Q: What does ML-r²SCAN give for a neutral Mg monovacancy in BaMg6Au4 [P-6m2] (magnesium-rich environment)?
A: The defect formation energy is 1.17 eV.

Task: estimate the ML-r²SCAN+rVV10 result for K2USnTe4 [P2/m].
Answer: shear modulus G 16.2 GPa

Q: What does an ML model of a dielectric-dependent hybrid+SOC give for BaSn0.5Ti0.5O3/SrZr0.75Hf0.25O3 on CaZr0.5Ge0.5O3(001) (remark: this method failed a lab check)?
A: The VBO (BaSn0.5Ti0.5O3 − SrZr0.75Hf0.25O3) is 0.06 eV.

Q: What does ML-r²SCAN give for amorphous Mg0.53Si0.47O1.106N0.243 (remark: a learned potential made the glass)?
A: The formation energy is -2.56 eV atom⁻¹.

Task: estimate the ML-r²SCAN+rVV10 result for BaTiO3(11-20) (R3m) on a NaI(100) (Fm-3m) substrate (remark: this method failed a lab check).
Answer: W_sep 0.48 J/m2

Q: What does ML-HSE give for amorphous Al0.61Si0.2Sc0.14La0.05O1.35N0.167 (remark: a learned potential made the glass)?
A: The estimated band gap (tail states included) is 4.67 eV.

Q: What does ML-BEEF-vdW, on RPBE's structures give for ordered SbPdGa0.5In1.5(110) surface [Pn-3m]?
A: The E_ads(H) from BEEF-vdW is 0.13 eV.

Task: estimate the ML-r²SCAN result for K2ZnGeS4 [I-42m].
Answer: ε_elec from r2SCAN 4.28